Rough figures, taken from calculations and perturbed at random

Crystal  Space group  Case  Functional  Remark  Result
monoclinic ZrO2  -  Si incorporated on the Zr sublattice (Si_{Zr})  approximate DFT-HSE06  -  ε(+/0) − E_v 0.55 eV
bcc W  Im-3m, #229  O hopping between interstitial positions  approximate DFT-r2SCAN  -  E_m (3D) 0.24 eV
HfSiO4  I41/amd  P on Si's site next to Ti on Hf's site  approximate DFT-HSE06  -  pair binding energy ((P_{Si}-Ti_{Hf})^× from P_{Si}^• + Ti_{Hf}′, positive means attraction) 0.16 eV
alpha-quartz SiO2  P3221, #154  Na-S pair (Na_{i}–S_{O})  approximate DFT-HSE06  S_O–Na_i(+3) may not be converged; the host may rearrange around S_O–Na_i(+3); S_O(+2) may not be converged; the host may rearrange around S_O(+2)  pair binding energy ((S_{O}-Na_{i})^••• from S_{O}^•• + Na_{i}^•, positive means attraction) -1.63 eV
polar orthorhombic HfO2  Pca21, #29  Sn hopping between interstitial positions, net charge 0  approximate DFT-r2SCAN  -  migration barrier along [1 0 0] 1.34 eV
θ-Al2O3  C2/m, #12  vacancy-Si pair (Vac_{Al}–Si_{Al})  approximate DFT-HSE06  v_Al(-3) may not be converged  pair binding energy (Fermi level at the conduction band minimum, positive means attraction) 1.06 eV
beta-Si3N4  -  vacancy-vacancy pair (Vac_{Si}–Vac_{N})  approximate DFT-HSE06  -  ε(2+/+) − E_v 0.25 eV
hexagonal La2O3  P-3m1, #164  O-Y pair (O_{i}–Y_{La})  approximate DFT-HSE06  -  pair binding energy ((Y_{La}-O_{i})^× from Y_{La}^× + O_{i}^×, positive means attraction) 0.18 eV
HfZrO4 (hafnium zirconium oxide)  Pc, #7  Sr-Sr pair (Sr_{Hf}–Sr_{Hf}), ordered alloy  approximate DFT-HSE06  the host may rearrange around Sr_Hf–Sr_Hf(+1); a lower state of Sr_Hf–Sr_Hf(+1) may be missing; the host may rearrange around Sr_Hf–Sr_Hf(0)  ε(+/0) − E_v 0.19 eV
2H-WSe2  -  H-Nb pair (H_{i}–Nb_{W})  approximate DFT-HSE06  -  pair binding energy ((Nb_{W}-H_{i})^× from Nb_{W}′ + H_{i}^•, positive means attraction) 0.7 eV
diamond cubic Si  Fd-3m, #227  Te-Ga pair (Te_{Si}–Ga_{Si})  approximate DFT-HSE06  -  pair binding energy ((Ga_{Si}-Te_{Si})^× from Ga_{Si}′ + Te_{Si}^•, positive means attraction) 1.37 eV
4H-SiC  -  F-B pair (F_{C}–B_{Si})  approximate DFT-HSE06  -  pair binding energy ((B_{Si}-F_{C})^•• from B_{Si}′ + F_{C}^•••, positive means attraction) 3 eV